Estimates, from a fitted model

Columns: ML-estimated average atomic volume [Å³]; ML-estimated highest phonon frequency [cm⁻¹]; ML-estimated bulk modulus B [gigapascals]; ML-estimated Debye temperature θ_D [kelvin]
As2Mg9O6Sb4: 17.5, 560, 63, 330
Dy21Sn7Ru8O12: 18.9, 430, 118, 280
Zn3K16C3Se4N2O14: 21, 1600, 28.3, 250
Mo9Br7N5: 19.0, 770, 47.2, 210
Hf7N3Ti7Zr3: 17.7, 560, 136, 300
InSeSi: 26, 420, 37.1, 220
Nb3SbO9: 12.7, 940, 108, 430
Sr11Re4O24: 14.1, 830, 114, 370
Ag2Se2Sr: 24, 170, 51, 200
triclinic C7H5KCl5S (P-1): 16.1, 2900, 9.9, 190
Y0.75Sc0.25S: 19.9, 320, 99, 340
La0.5Bi1.5S3: 25, 290, 49.1, 220
Fe3NaTe12V3: 26, 300, 31.4, 160
Cl5CuRb3: 30, 290, 16.2, 160
Cl3H8OSi4Y: 17.5, 2300, 11.3, 230
ClMoNaO5Ti: 15.7, 960, 41.7, 330
Ca10Ge3H4O18: 12.7, 1800, 79, 460
Cu3IO13Y7: 13.5, 630, 126, 410
monoclinic H4Ni2O10SrV2 (C2/m): 10.3, 2100, 78, 460
Ir3Se2Sn: 18.0, 260, 149, 230
Br8Ca2Cs2H2Pt: 31, 900, 15.1, 130
KMoO9P2Rb: 15.4, 1200, 33.3, 330
CO8PRb3: 16.7, 1500, 28.4, 240
As2Eu2Se5: 27, 230, 35.7, 190
KPS9W2: 25, 630, 17.6, 180
tetragonal Zn3P2S7.36O0.64 (P-4n2): 21, 760, 38.5, 290
H6Na2NiYb2: 12.3, 1200, 39.7, 330
H3O6Sn5Tl: 17.2, 1800, 23.5, 200
Ba3Ga2(PO4)4: 13.8, 1200, 63, 380
Cu3I4O4Sb2: 24, 610, 25.7, 160
O6S2Sn: 14.9, 1100, 17.0, 240
AgHMoO5Zn: 12.7, 1800, 58, 260